At the ML model of a learned potential level, Ti0.57Ta0.33Si0.1O2.17 glass shows a density of 5.01 g/cm³. At the ML model of a learned potential level, Ge0.51Se0.37As0.12 glass shows a density of 4.71 g/cm³. At the ML model of a learned potential level, Ge-S-Te-Si glass (20 at.% S, 20 at.% Te and 10 at.% Si, balance Ge) shows a density of 4.24 g/cm³. According to an ML model of a learned potential, Si0.46Ta0.27Al0.27O2 glass has a density of 3.68 g/cm³. At the ML model of a learned potential level, Si0.34As0.33Te0.33 glass shows a density of 4.27 g/cm³. At the ML model of a learned potential level, Mg0.88Ta0.12O1.18 glass shows a density of 4.06 g/cm³. At the ML model of a learned potential level, Se0.43Te0.33Ge0.24 glass shows a density of 4.58 g/cm³. At the ML model of a learned potential level, Si0.81As0.19 glass shows a density of 3.83 g/cm³. According to an ML model of a learned potential, silicon lanthanum titanium oxynitride glass (Si0.54La0.4Ti0.06O0.919N0.587) has a density of 4.53 g/cm³. At the ML model of a learned potential level, aluminum silicon lanthanum oxynitride glass (Al0.61Si0.31La0.08O1.396N0.173) shows a density of 3.14 g/cm³. According to an ML model of a learned potential, Se0.76Ge0.15Te0.09 glass has a density of 4.21 g/cm³. At the ML model of a learned potential level, Sb0.53Se0.37Ge0.1 glass shows a density of 5.51 g/cm³. According to an ML model of a learned potential, amorphous Si13Ga12Te75 has a density of 4.99 g/cm³. At the ML model of a learned potential level, silicon magnesium yttrium oxynitride glass (Si0.83Mg0.12Y0.05O1.54N0.21) shows a density of 2.55 g/cm³. According to an ML model of a learned potential, Si0.63Mg0.21Y0.16O1.71 glass has a density of 2.88 g/cm³. At the ML model of a learned potential level, silicon yttrium oxynitride glass (Si0.72Y0.28O1.447N0.276) shows a density of 3.25 g/cm³.